Machine-learning estimates (not simulated directly)

| Formula | Symmetry | Method | Result |
|---|---|---|---|
| Sr6Nb5Si2O11 | Cm | ML-PBEsol | states at Fermi level 0.168 per eV per atom |
| SrTaO3Cl | Pnma | ML-r²SCAN | elastic constant (C33) 118 GPa |
| La4InAu3 intermetallic | I4/mmm | ML-r²SCAN+rVV10 | absorption of a small sphere in water (700 to 1350 nm) 5.97 μm²/μm³ |
| La2ScSn2Sb3Pt6 | P4mm | ML-r²SCAN | mean sound speed 1.76 km/s |